In₃Mg₃Sr₃Na₂KSe₁₂ (P2/m) by ML-r2SCAN → static ε_r 14.8
Pt₂Gd₂O₇ pyrochlore by ML-r2SCAN → static ε_r 15.2
Li4BiAs3P8Se24 (P4/mmm) by ML-r²SCAN and r²SCAN+rVV10 → static ε_r 13.6
ZrCoBi (F-43m) by ML-r2SCAN → static ε_r 27.9